Estimates from a network trained on simulations for known or invented materials (not first-principles results).

LiLaF₄ (P4₂/m) was studied in ML-r²SCAN, where its electronic permittivity equals 2.39.
Within ML-HSE06, LiCaTa2O6(OH) (Ama2) is found to have an electronic permittivity of 3.82.
Within ML-r²SCAN, CsCdInTe₃ (Cmcm) is found to have an electronic permittivity of 7.08.
Within ML-r2SCAN+U and HSE06, Ga₂AlSbO₆ (R3) is found to have an electronic permittivity of 4.09.
MgHgZn2S4 (I-42m) was studied in ML-HSE06, where its electronic permittivity equals 5.22.
NaLi₃Hg₂Ge₂Te₈ (P-1) was studied in ML-HSE06, where its electronic permittivity equals 7.32.
Within ML-HSE06, ScCrF5 (P21/m) is found to have an electronic permittivity of 2.24.
Within ML-r2SCAN and HSE06, ZnGd₂Al₂O₇ (P2₁/c) is found to have an electronic permittivity of 3.52.